# Neural-network predictions for real and hypothetical materials

ML-RPBE predicts that the (100) surface plane of monoclinic Pt$_8$Si$_2$P (C2/m) has an adsorption energy of H by RPBE of -0.32 eV.
ML-r2SCAN with HSE06 band edges gives an O-site vacancy (V$_\text{O}$) in orthorhombic TbSeO$_3$I (Pnma) (remark: further charges may be stable; 4f levels left out) a transition level above valence band (+1/0) of 1.67 eV.
ML-r2SCAN+U gives tetragonal MoY$_2$F$_8$ (P$\bar{4}$) a hole mass of 16.1 m_e.
ML-r2SCAN+U on a learned potential's paths gives Co vacancy migration in orthorhombic CrScCo$_{30}$O$_{32}$ (Pmmm) (ion charge: 2, path: the easiest) a migration barrier of 1.51 eV.
ML-r2SCAN+rVV10 with HSE06 band edges gives P63/mmc Ta2GaC(0001) on R-3c Al2O3(01-12) (remark: this method failed a lab check) an electron barrier of 3.43 eV.
ML-DFT (PBEsol) predicts that the (20$\bar{2}$3) surface plane of hexagonal CdRu$_4$Ba (P6/mmm) has a work function of 3.35 eV.
ML-r2SCAN meta-GGA gives the (010) surface plane of orthorhombic AlInPdO$_4$ (Cmcm) (from the bulk band edges) an ionization energy of 7.01 eV.
ML-r2SCAN+U gives monoclinic Ba$_2$MgB$_2$O$_6$ (C2/m) an electron effective mass of 0.99 electron masses.
ML-r2SCAN meta-GGA gives triclinic Cu$_8$Co$_7$Nd$_3$Si$_8$S$_7$O$_{28}$ (P1) a shear modulus of 37.2 GPa.
ML-DFT (PBEsol) gives tetragonal CuPdSc (I4mm) a bulk modulus of 131 GPa.
ML-DFT (PBEsol) gives trigonal Cr$_3$V$_6$Sc$_4$Hf$_2$Ge$_{12}$ (P3m1) a phonon-limited resistivity at 300 K of 152 μΩ cm.
ML-r2SCAN+rVV10 gives Pnma GdGaO3(100) on Pm-3m ZrRu(110) (remark: this method failed a lab check) a work of separation of 2.91 J/m².
ML-r2SCAN+rVV10 gives the (101) surface plane of tetragonal CdCs$_3$H$_5$ (I4/mcm) (from the bulk band edges) an ionization energy of 3.97 eV.
ML-r2SCAN with HSE06's shift predicts that Al$_{0.72}$P$_{0.28}$O$_x$ glass (remark: a learned potential made the glass; this method failed a lab check) has an estimated Tauc gap of 6.42 eV.
ML-r2SCAN meta-GGA predicts that the (221) surface plane of cubic HgAu$_3$ (Pm$\bar{3}$m) has a work function of 4.78 eV.
ML-r2SCAN meta-GGA predicts that SiO$_2$/HfO$_2$ (amorphous, oxide dipole layer with Eu/La = 75/25) (remark: a learned potential made the glass; this method failed a lab check; the HfO2 is largely crystalline) has a threshold shift of -0.465 V.
ML-HSE06 hybrid DFT gives Br on O's site in Ag2V4O11 (C2/m) (remark: further charges may be stable) a transition level above valence band (+1/0) of 1.50 eV.
ML-r2SCAN meta-GGA gives the HfGa$_2$–AlN(0001) interface an interface energy of 2.04 J/m².
ML-r2SCAN+rVV10 predicts that triclinic Ga$_8$Rb$_3$NiSb$_{12}$ (P1) has a formation energy of -0.24 eV per atom.
ML-r2SCAN meta-GGA predicts that TiCr11In7GeS30 (P21/m) has an electron effective mass of 1.58 electron masses.
ML-r2SCAN meta-GGA predicts that triclinic VNb$_4$Sr$_5$O$_{17}$ (P$\bar{1}$) has an estimated band gap of 0.51 eV.
ML-r2SCAN meta-GGA gives trigonal IrPdLaO$_6$ (P$\bar{3}$1c) a hole mass of 5.5 m_e.
ML-r2SCAN meta-GGA gives Cr2TiSi (P4/mmm) a plasma frequency of 3.43 eV.
ML-r2SCAN on a learned potential's paths gives O migration by the vacancy mechanism in Na6U2Mo4O21 (P-1) (charge: -2, path: the easiest) a migration barrier of 0.70 eV.